* amorphous Sb63S26Se11: ML-r2SCAN with HSE06's shift (remark: a learned potential made the glass; this method failed a lab check) estimated Tauc gap 0.5 eV
* triclinic Cr₇Ti₅O₁₈ (chromium titanium oxide) (P1, no. 1): ML-HSE06 estimated band gap 1.6 eV
* film of Pm-3m NbIr₃(110) on P6₃mc ZnS(0001)A [4H polytype]: ML-r2SCAN+rVV10 (remark: this method failed a lab check) work of separation 2.5 J/m²
* Fm-3m TiN(100) on Aea2 Si2CN4(100): ML-r2SCAN+rVV10 with HSE06 band edges (remark: this method failed a lab check) electron barrier 3.0 eV
* KSm3F10 (Fm-3m), (100) surface: ML-r2SCAN surface energy 0.6 J/m2
* triclinic Ba₇Mg₂InNi₂Au₂ (P1, no. 1): ML-PBEsol phonon-limited resistivity at 300 K 137 μΩ cm
* orthorhombic MnF₅ (manganese fluoride) (P2₁2₁2, no. 18), at 300 kelvin: ML-r2SCAN+U isotopically pure lattice thermal conductivity 1.3 W/(m K)
* tetragonal Sc₂PoF₄ (P4₂/mnm, no. 136): ML-r2SCAN hole mass 0.6 m_e
* trigonal CaAlIO₆ (P-31c, no. 163), missing Ca atom: ML-DD-RSH-CAM (remark: further charges may be stable) transition level above valence band (0/-1) 2.8 eV
* rhombohedral Cs₂SrCdI₆ (cesium strontium cadmium iodide) (R3, no. 146): ML-r2SCAN+rVV10 mean electron mass 0.5 m_e
* orthorhombic Sr₄SnGeC₆ (Pmm2, no. 25): ML-r2SCAN plasma frequency 2.7 eV
* melt-quenched amorphous indium-antimony-selenium (74 at.% In, 17 at.% Sb and 9 at.% Se): ML-r2SCAN+rVV10 (remark: a learned potential made the glass) density 6.4 g/cm³
* tetragonal TiMn₂Ga₅ intermetallic (I4/mmm, no. 139), (110) face: ML-r2SCAN work function 4.4 eV
* monoclinic C₁₀H₁₂N₈O₄ (C2/c, no. 15), missing N atom: ML-HSE06 (remark: further charges may be stable) transition level above valence band (0/-1) 3.3 eV
* junction between SrHfO₃ and YScO₃, pseudomorphic on LaScO₃(001): an ML model of a dielectric-dependent hybrid with spin–orbit coupling (remark: this method failed a lab check) hole barrier from the first layer into the second -0.7 eV
* triclinic ordered Ga₁.₅Al₁.₅O₄ (P-1, no. 2): ML-r2SCAN energy of formation -2.6 eV/atom